Estimated by a model fitted to DFT

compound	functional	remark	work of separation [J/m²]
hexagonal Mo2GaC(10-12) on zircon-type CaCrO4(100)	ML-estimated r²SCAN+rVV10	this method failed a lab check: work of separation	1.45
cubic MgSe2(110) on cubic Cu3TaS4(110)	ML-estimated r²SCAN+rVV10	-	0.79
P63/mmc Be(10-10) on P312 SrGeTeO6(11-22)	ML-estimated r²SCAN+rVV10	this method failed a lab check: work of separation	2.31
cubic CoGa(110) on cubic C(110)	ML-estimated r²SCAN+rVV10	this method failed a lab check: work of separation	3.9